Rough figures, taken from calculations and perturbed at random

1. monoclinic HfO2, 1NN complex of the N_O substitutional defect with Ca substituting for Hf: approximate HSE06 transition level above valence band (-2/-3) 2.91 eV
2. bixbyite In2O3 in Ia-3, nearest-neighbor pair of interstitial H and W replacing an In atom: approximate HSE06 (remark: at or just beyond a band edge in HSE06) thermodynamic +3/+1 level above the valence band 3.17 eV
3. 4H-silicon carbide, vanadium at the silicon position next to beryllium at the silicon position: approximate HSE06 charge-state transition level (-1/0) under the CBM 2.88 eV
4. wurtzite AlN, Ca_Al substitution next to S in place of one N atom: approximate HSE06 +2/+1 charge-state transition energy above the VBM 0.33 eV
5. α-Al2O3, complex of the Zr_Al substitutional defect and the Ca-on-Al substitution at nearest-neighbour separation: approximate HSE06 binding energy (positive if they attract) (Ca_Al(-1) + Zr_Al(-1) → Ca_Al–Zr_Al(-2)) -0.41 eV